Estimated by a model fitted to DFT

crystal & symmetry & case & method & remark & result \\
\hline
4H-SiC & P63mc & P_C-Te_Si pair & ML-estimated HSE06 & shallow levels aren't counted & +3/+1 level, VBM-referenced 1.54 eV \\
alpha-GaN & - & P replacing a N atom paired with a Cl atom at an interstitial site & ML-HSE06 & - & binding energy of the +1 complex 0.35 eV \\